All results below come from a machine-learned surrogate that estimates what the named method would give; none is a calculation or measurement. Some random noise has been added.

Density functional theory with ML-estimated r²SCAN puts the segregation energy per dopant atom for a single Nb interstitial at the interface that Si(100) forms with K (remark: an idealized interface) at about -0.38 eV.
The ML-estimated r²SCAN energy of segregation (dopant at the optimal interface site minus dopant in the semiconductor) for a single Mg atom replacing Ge at the boundary between Ge(111) and a film of BaSi (relaxed from COD 2311051) (remark: an idealized interface) is -1.04 eV.
Within the ML-estimated r²SCAN approximation, the interfacial dopant segregation energy for an interface between Rh2Ge (Co2Si type) and Si(100) containing one N atom in place of a host Si atom (remark: an idealized interface) takes the value -1.2 eV.
ML-estimated r²SCAN predicts the interface segregation energy (lowest-energy interface site minus semiconductor bulk site) for Be at a site normally held by Si at the junction of ZrGe2 and Si(100) (remark: an idealized interface) to be -1.28 eV.
The ML-estimated r²SCAN functional places the dopant segregation energy for the Se-on-Si substitution at the interface of Si(110) with an overlayer of NbGe2 (remark: an idealized interface) at -2.8 eV.
Result for S at a site normally held by Si at the buried interface of LaSn3-covered SiGe(110) (remark: an idealized interface), ML-estimated r²SCAN level, segregation energy (negative when the best interface site is more stable than a site inside the semiconductor): -2.9 eV.
Within ML-estimated r²SCAN, the minimum segregation energy (interface minus semiconductor interior, at the most favourable site) for Te occupying one Si site at the interface of SiGe(100) with an overlayer of alpha-FeSi2 (tetragonal) (remark: an idealized interface) comes to -1.8 eV.
ML-estimated r²SCAN | TaC on Ge(110) with a substitutional As atom at the interface (remark: an idealized interface) | energy of segregation (dopant at the optimal interface site minus dopant in the semiconductor) | about -1.0 eV
